Calculated results with some random noise added

- fluorite-type CoSi2 (Fm-3m, no. 225), migration of the P_Si–V_Si pair: approximate r²SCAN three-dimensional migration energy 2.19 eV
- 4H-SiC (P6_3mc, no. 186), interstitial Ga (Ga_i) diffusion, q=+3: approximate HSE06 migration barrier in the (0 0 1) plane 1.6 eV
- zinc-blende GaP (F-43m, no. 216), migration of the Si_Ga–V_Ga pair, q=-2: approximate r²SCAN three-dimensional migration energy 2.35 eV
- monoclinic HfO2 (P2_1/c, no. 14), interstitial Zr (Zr_i) diffusion, q=+4: approximate r²SCAN migration barrier Em in the [1 0 0] direction 2.59 eV
- α-quartz GeO2 (P3_121, no. 152), migration of the C_O–V_O pair, q=-2: approximate HSE06 migration barrier Em in the [0 0 1] direction 2.94 eV
- wurtzite GaN (P6_3mc, no. 186), interstitial Ni (Ni_i) diffusion, q=+2, unpaired electrons: 2: approximate r²SCAN migration barrier in the (0 0 1) plane 1.66 eV
- wurtzite ZnO (P6_3mc, no. 186), interstitial N (N_i) diffusion, q=+1, unpaired electrons: 2: approximate r²SCAN three-dimensional migration energy 3.15 eV
- ZrO2 (P21/c), Zn migration by the interstitial mechanism, monoclinic, charge 0: approximate r²SCAN migration energy barrier E_mig (for transport at least along [0 1 0]) 2.6 eV
- bulk 2H-WS2 (P6_3/mmc, no. 194), interstitial Au (Au_i) diffusion, q=+1: approximate r²SCAN (remark: r2SCAN's barrier changed by -0.10 eV from the smaller supercell to the larger, so it may not be converged in the cell's size) migration barrier in the (0 0 1) plane 0.75 eV
- diamond-cubic Si (Fd-3m, no. 227), interstitial Br (Br_i) diffusion, q=+1: approximate r²SCAN (remark: The program warned of excitonic_instability at the lowest form or on the highest hop, so an electronic state may not be the lowest; At the highest saddle the closed shell isn't the lowest electronic state; If the spin changes on the way, to 2 unpaired electrons, the barrier in r2SCAN in the smaller cell could be as low as 1.60 eV) three-dimensional migration energy 2.22 eV
- β-Ga2O3 (C2/m, no. 12), migration of the Y_Ga–V_Ga pair, q=-3: approximate r²SCAN (remark: r2SCAN's barrier changed by +0.34 eV from the smaller supercell to the larger, so it may not be converged in the cell's size; In r2SCAN a form with the empty site further from the guest, or the host further rearranged, lies up to 0.2 eV below the lowest compact form) migration barrier Em in the [0 1 0] direction 1.88 eV
- fcc Au (Fm-3m, no. 225), migration of the Ge_Au–V_Au pair: approximate r²SCAN three-dimensional migration energy 0.68 eV
- hexagonal La2O3 (P-3m1, no. 164), interstitial Ta (Ta_i) diffusion, q=+2, unpaired electrons: 3: approximate r²SCAN migration barrier in the (0 0 1) plane 1.97 eV
- zinc-blende GaAs (F-43m, no. 216), interstitial Li (Li_i) diffusion, q=+1: approximate r²SCAN three-dimensional migration energy 1.03 eV
- diamond-cubic Ge (Fd-3m, no. 227), interstitial Au (Au_i) diffusion, q=+1: approximate r²SCAN three-dimensional migration energy 0.08 eV
- zircon-type ZrSiO4 (I4_1/amd, no. 141), interstitial Mo (Mo_i) diffusion, q=+6: approximate r²SCAN migration barrier Em in the [0 0 1] direction 1.18 eV